A fitted model's guesses for known or invented materials.

We ran ML-r2SCAN on Lu3S4 (space group Cmmm) and found that its estimated band-gap energy is 0.00 eV.